Machine-learning estimates (not calculations)

When AgScGeSe3(11-20) (R3m) (from the bulk band edges) is calculated with ML-hybrid DFT (HSE06), the ionization potential is 5.43 eV.

When the (112) surface of Cs2HgO2 (I4/mmm) (from the bulk band edges) is calculated with ML-r2SCAN+rVV10, the ionization potential is 3.61 eV.

We ran ML-hybrid DFT (HSE06) on the (131) surface of Li3Co2GaO6 (C2/m) (from the bulk band edges) and found that its ionization potential is 6.47 eV.

We ran ML-hybrid DFT (HSE06) on C8H11NO7(10-1) (P-1) (from the bulk band edges) and found that its ionization potential is 6.49 eV.

We ran ML-hybrid DFT (HSE06) on the (100) surface of TiTeF8 (P212121) (from the bulk band edges) and found that its ionization potential is 10.18 eV.

When BaHfGe2O7(100) (C2) (from the bulk band edges) is calculated with ML-hybrid DFT (HSE06), the ionization potential is 8.69 eV.

We ran ML-hybrid DFT (HSE06) on Sr2ZnMoO6(100) (P21/c) (from the bulk band edges) and found that its ionization potential is 7.22 eV.

When the (10-10) surface of Cd4In2O7 (P63/mmc) (from the bulk band edges) is calculated with ML-r2SCAN+U, the ionization potential is 5.83 eV.

When the (211) surface of Sr2GaSbO6 (I4/m) (from the bulk band edges) is calculated with ML-hybrid DFT (HSE06), the ionization potential is 6.62 eV.

We ran ML-r2SCAN+rVV10 on Ra3V2Se8(01-15) (R-3m) (from the bulk band edges) and found that its ionization potential is 5.35 eV.

When the (20-1) surface of Sr2Ti6O13 (C2/m) (from the bulk band edges) is calculated with ML-r2SCAN+U, the ionization potential is 3.51 eV.

When ZnO2(11-3) (P21/c) (from the bulk band edges) is calculated with ML-hybrid DFT (HSE06), the ionization potential is 6.71 eV.

When TaVO4(111) (Cmmm) (from the bulk band edges) is calculated with ML-r2SCAN+U, the ionization potential is 5.53 eV.

When AgInS2(201) (P41212) (from the bulk band edges) is calculated with ML-hybrid DFT (HSE06), the ionization potential is 6.39 eV.

We ran ML-hybrid DFT (HSE06) on RbCdVO4(100) (Cmcm) (from the bulk band edges) and found that its ionization potential is 6.99 eV.

When GeV2MoO10(100) (P21) (from the bulk band edges) is calculated with ML-DFT (r2SCAN), the ionization potential is 8.80 eV.